monolayer PdS2 on Au(100) was studied in ML-r²SCAN+rVV10, where its unrelaxed work of separation equals 0.79 J/m². Within ML-r²SCAN+rVV10, trigonal LaMg2MnGaP4 (space group P3) (300 K) is found to have an isotopically pure lattice thermal conductivity of 3.7 W/(m K). The (10-10) face of hexagonal HoPd3In2 (space group P6/mmm) was studied in ML-r²SCAN, where its work function equals 3.96 eV. tetragonal TiAlN2(110) [rock salt (100)] on top of B3 BeTe(100), coincidence cell 2 was studied in ML-r²SCAN+rVV10 with HSE06 band edges (remark: this method failed a lab check), where its electron barrier equals 1.45 eV. Within ML-r²SCAN+rVV10 with HSE06 band edges, P63/m Nb3Te4(10-10) on P21/c La2SiO5(010) (remark: this method failed a lab check) is found to have an electron barrier of 2.09 eV. double-layer SrB2Se6 was studied in ML-r²SCAN+rVV10 (remark: this method failed a lab check), where its work of separation equals 0.353 J/m². triclinic W3SeS12 (space group P1) was studied in ML-r²SCAN+U (remark: without LO-TO splitting), where its top optical phonon equals 528 cm-1. orthorhombic La9Sc3Ni4Ge9C4 (space group Immm) was studied in ML-PBEsol with spin–orbit coupling, where its phonon-limited resistivity at 300 K equals 136 μΩ cm. Within ML-r²SCAN, the (110) face of gold is found to have a work function of 5.04 eV. Within ML-HSE06, Si3Sn4GeO16 (space group I41/a) is found to have an electronic permittivity of 3.63. Within ML-r²SCAN, monoclinic MgBeSi2Sb2N2 (space group Pc) is found to have a static permittivity of 12.5. amorphous Al57S23Mg20 oxide was studied in an ML model of a learned potential, where its density equals 2.83 g/cm³. Within ML-r²SCAN, AlGaAs2(001) contacted by YSn3 is found to have an interface energy of 0.02 J/m². The (100) face of orthorhombic SmGdGe2Pt2Br14 (space group F222) was studied in ML-r²SCAN+rVV10 (remark: 4f levels left out), where its ionization energy equals 6.47 eV. Within ML-RPBE, the (100) face of tetragonal Y2FePt9 (space group P4/mmm) is found to have an adsorption energy of CO by RPBE of -1.69 eV. double-layer CoC2N2S2 was studied in ML-r²SCAN+rVV10 (remark: this method failed a lab check), where its work of separation equals 0.219 J/m². Within ML-r²SCAN+rVV10, Si27.8Ba8.3O63.9 glass (remark: a learned potential made the glass) is found to have a Young's modulus of 55 GPa. Within an ML model of a learned potential, aluminum-germanium-sulfur glass (16 at.% Al, 47 at.% Ge and 37 at.% S) is found to have a density of 3.56 g/cm³. The (010) face of orthorhombic La5Fe2Bi (space group Fmmm) was studied in ML-r²SCAN, where its work function equals 2.87 eV. tetragonal Hg3Hf2O7 (space group I4/mmm) was studied in ML-evGW0, where its estimated band gap equals 2.12 eV. Within ML-HSE06 with spin–orbit coupling, Al0.9375Ga0.0625N/In0.0625Al0.6875Ga0.25N on AlN(0001) (remark: this method failed a lab check) is found to have a hole barrier from the first layer into the second of -0.41 eV. monoclinic Ba4Li2In4PdSe12 (space group C2) was studied in ML-r²SCAN+rVV10 and HSE06, where its static permittivity equals 13.0. the a-SiO2/a-HfO2 heterostructure with a ternary oxide interlayer of 50 cation% Lu and 50 cation% La was studied in ML-r²SCAN (remark: a learned potential made the glass; this method failed a lab check; the HfO2 is largely crystalline), where its threshold shift equals -0.449 V. Within ML-r²SCAN, Hf26.2Te5.7Ga1.7O66.4 glass (remark: a learned potential made the glass) is found to have a static dielectric constant of 18.1. Within ML-r²SCANh, trigonal ZrSb12O20 (space group P3m1) (remark: without LO-TO splitting) is found to have a top optical phonon of 792 cm-1. Within ML-r²SCAN+rVV10, the Si-terminated La2SiO5(010)/Pt3Sn(111) interface (remark: this method failed a lab check) is found to have a work of separation of 0.90 J/m². tetragonal Pt3Ge(101) on top of cubic GaP(110) was studied in ML-r²SCAN+rVV10 with HSE06 band edges (remark: this method failed a lab check), where its electron barrier equals 1.23 eV. The (101) face of tetragonal Ti3NbO8 (space group P-4m2) was studied in ML-r²SCAN, where its work function equals 4.11 eV. Within ML-r²SCAN+rVV10, Te10H10AgMo3O5 (space group Pca21) is found to have an energy of formation of -0.64 eV/atom. Within ML-r²SCAN+rVV10, orthorhombic GaB4Sb5 (space group Imm2) (remark: without LO-TO splitting) is found to have a top optical phonon of 677 cm-1. monoclinic RbLa2NbO6 (space group C2/m) was studied in ML-HSE06, where its estimated band gap equals 5.17 eV. Within ML-r²SCAN, orthorhombic PrZr2F11 (space group Ibam) is found to have a mean electron mass of 3.2 m_e.